compound, space group, functional, fraction of incident sunlight absorbed by an opaque specimen [%]
Hf4CuAsPt2, No. 148, ML-r2SCAN, 46.8